Estimates, from a fitted model

For each compound: ML-estimated band gap [eV]; ML-estimated energy of formation [eV/at.]; ML-estimated thermal conductivity κ [W/(m K)]; ML-estimated bulk modulus [GPa]; ML-estimated Young modulus [gigapascals]
Ga$_{1.99}$Ag$_{0.01}$Se$_{2.99}$ = 2.17 -0.8 2.08 46.0 58
Nd$_{0.52}$Lu$_{0.48}$VO$_{4}$ = 3.57 -3.1 6.2 126 130
BaLi$_{2}$GeSe$_{3.92}$S$_{0.08}$ = 2.48 -1.3 1.36 35.2 44.8
AsOBr = 3.47 -0.9 1.82 15.7 25.9
BH$_{4}$IO$_{4}$ = 4.05 -1.3 1.72 22.4 31.6
Mo0.7W0.3S0.62Se1.38 = 1.66 -0.79 20.8 52 89
Cr(SbS2)2 = 0.99 -0.49 1.21 33.3 51
Cs$_{2.85}$K$_{0.15}$Ag$_{9}$P$_{4}$Se$_{16}$ = 1.99 -0.42 0.286 27.7 27.0
Co$_{2}$Ge$_{0.7}$Si$_{0.3}$O$_{4}$ = 3.37 -1.8 3.20 159 157
Ga$_{0.7}$Tb$_{0.3}$S = 2.25 -1.4 2.88 44.3 61
CaK$_{2}$Br$_{2}$F$_{14}$ = 4.65 -1.9 0.80 16.2 21.7
Hg$_{0.9}$Be$_{0.1}$S = 1.27 -0.32 0.70 58 44.4
ReH$_{5}$C$_{5}$BrNSe$_{4}$ = 1.38 0.04 1.73 12.3 16.6
SnInNaSe$_{4}$ = 2.01 -0.71 1.07 19.1 22.8
Tl$_{3}$As$_{0.4}$In$_{0.6}$Se$_{3}$ = 1.18 -0.40 0.277 21.2 22.9
YLiS$_{2}$ = 3.60 -2.1 3.29 50.0 77
Ba2Nb1.85Re0.15O7 = 2.90 -3.1 1.25 105 139
KCl$_{0.01}$F$_{0.99}$ = 10.36 -3.0 6.0 31.6 41.7
K$_{0.9}$Rb$_{0.1}$H$_{3}$Se$_{2}$O$_{6}$ = 4.81 -1.1 1.16 20.4 30.4
Cu$_{2}$Cd$_{0.6}$K$_{0.4}$GeTeSe$_{3}$ = 1.26 -0.42 0.88 51 52
La0.9Y0.1SiTe3 [P-31m] = 1.17 -1.0 0.73 32.1 40.3
Ca5.64Sr0.36HfO8 = 5.82 -3.4 3.45 112 176
RhLu$_{3}$O$_{7}$ [Cmcm] = 1.07 -3.0 2.82 174 197
Sr9Sb8Cl10O16 = 3.61 -2.3 1.48 47.3 58
Ga2Te1.14Se1.86 = 1.91 -0.68 2.09 31.6 46.0
Sr$_{3}$Te$_{3}$IO$_{8}$ = 3.57 -2.1 1.24 43.7 57
Cs2NiH12S2O14 = 4.91 -1.4 1.09 22.0 25.6
Cu$_{0.4}$Pt$_{0.6}$O = 1.08 -0.61 10.1 177 118
Cs$_{1.9}$Rb$_{0.1}$AgBr$_{2}$I [Pnma] = 3.46 -1.5 0.232 13.3 15.2
Lu$_{2}$Ca$_{3}$O$_{5}$Cl$_{2}$ = 5.75 -3.4 3.35 84 112
Li$_{0.48}$Na$_{0.52}$AsSe$_{2}$ = 1.55 -0.62 0.91 23.3 31.4
Cs$_{2}$AgBiBr$_{5.47}$I$_{0.53}$ [Fm$\bar{3}$m] = 2.20 -1.2 0.313 22.8 22.7